Neural-network predictions for known or invented materials

When V_O in silver gallate in R3̄m, No. 166 is calculated with ML-DD-RSH-CAM (remark: further charges may be stable), the transition level above valence band (+1/0) is 1.90 eV.

When Bi₃Se₄(0001) on a Cu(100) substrate, coincidence cell 2 is calculated with ML-r2SCAN+rVV10 (remark: this method failed a lab check), the work of separation is 1.46 J/m².

When Sm₂NiSb₂ in P6₃/mmc, No. 194 is calculated with ML-r2SCAN meta-GGA, the plasma energy in r2SCAN is 1.81 eV.

When single-layer GaSe contacted by Zr(101̄0) is calculated with ML-r2SCAN+rVV10, the unrelaxed work of separation is 5.28 J/m².

We ran ML-r2SCAN meta-GGA on SrCoAl₄ in Cmcm, No. 63 and found that its energy of formation is -0.23 eV per atom.

We ran ML-r2SCAN, quasi-harmonic to first order on NaSrCu in Cmcm, No. 63 and found that its mean linear thermal expansion at 300 K by r2SCAN is 29.0 10⁻⁶/K.

We ran an ML model of the study of adsorption in HSE06+D4 (starting from r2SCAN's structures) on the (0001) surface plane of HfMnNi₆ in P6₃/mmc, No. 194 and found that its adsorption energy of S by HSE06+D4 is -2.65 eV.

When Ga₂₄RhB₇N₃₂ in P1, No. 1 is calculated with ML-HSE06 hybrid DFT, the predicted band gap is 1.91 eV.

When the a-Nb₀.₆Tb₀.₄O₂.₁/GaN heterojunction is calculated with ML-r2SCAN with hybrid band edges (remark: a learned potential made the glass; this method failed a lab check; 4f levels left out), the electron barrier is 1.06 eV.

We ran ML-r2SCAN meta-GGA on Tl₄Sb₄TeS₇ in P1, No. 1 and found that its hole mass is 0.59 m_e.

When neutral V_Se in KLa₂AlSe₅ in I4/mcm, No. 140 (Se-rich) is calculated with ML-r2SCAN meta-GGA, the defect formation energy is 3.02 eV.

We ran ML-r2SCAN+rVV10 on Os(0001) on Mo-ended SrMoO3(001) (cubic perovskite structure) (remark: this method failed a lab check) and found that its work of separation is 2.94 J/m².